Surrogate-model predictions

[estimated r²SCAN+rVV10] fcc Pd(111) with a tetragonal Hf2Ge(112) overlayer: interface separation energy = 4.7 J/m^2
[estimated r²SCAN+rVV10] Al(111) on B-ended Mo2B(001) (CuAl2 structure) (remark: this method has passed no lab check, and failed one on pairs that react): work of interfacial separation per unit area = 3.18 J/m^2
[estimated r²SCAN+rVV10] K(110) on a NaF(001) (rock salt structure) substrate (remark: this method failed a lab check: a work of adhesion's change between two substrates): work of interfacial separation per unit area = 0.21 J/m^2
[estimated r²SCAN+rVV10] tetragonal Ba2ZrO4(001) with a cubic TiRu(110) overlayer (remark: this method failed a lab check: work of separation): interface separation energy = 1.43 J/m^2
[estimated r²SCAN+rVV10] fcc Ag(100) with a tetragonal FePd(001) overlayer: interface separation energy = 2.97 J/m^2
[estimated r²SCAN+rVV10] hexagonal BeO(10-10) with a hexagonal Nb5N6(0001) overlayer (remark: this method failed a lab check: work of separation): interface separation energy = 1.85 J/m^2
[estimated r²SCAN+rVV10] cubic PbSe(110) with a tetragonal Mo3B2(110) overlayer (remark: this method failed a lab check: work of separation): interface separation energy = 2.24 J/m^2
[estimated r²SCAN+rVV10] cubic MgAl2O4(111) with a cubic NdB6(111) overlayer (remark: this method failed a lab check: work of separation): interface separation energy = 2.16 J/m^2
[estimated r²SCAN+rVV10] tetragonal AgInSe2(103) with a tetragonal TiH2(101) overlayer (remark: this method failed a lab check: work of separation): interface separation energy = 1.04 J/m^2
[estimated r²SCAN+rVV10] tetragonal Nb3Si2(111) with a fcc Co(111) overlayer: interface separation energy = 3.89 J/m^2
[estimated r²SCAN+rVV10] rhombohedral Ba2BiSbO6(01-12) with a hexagonal NiSb(10-11) overlayer (remark: this method failed a lab check: work of separation): interface separation energy = 1.09 J/m^2
[estimated r²SCAN+rVV10] monoclinic Hf2Te(001) with an anti-ThCr2Si2-type Gd2BiO2(101) overlayer: interface separation energy = 1.19 J/m^2
[estimated r²SCAN+rVV10] Fm-3m ThGe(100) on F-43m TaRuSb(110) (remark: this method failed a lab check: work of separation): interface separation energy = 2.31 J/m^2
[estimated r²SCAN+rVV10] cubic InP(111)B with a cubic PbSe(111) overlayer: interface separation energy = 0.95 J/m^2
[estimated r²SCAN+rVV10] rhombohedral YI3(0001) with a hexagonal Co(0001) overlayer (remark: this method failed a lab check: work of separation): interface separation energy = 0.39 J/m^2
[estimated r²SCAN+rVV10] hexagonal Tm(10-11) with a monoclinic CuAl(11-2) overlayer: interface separation energy = 3 J/m^2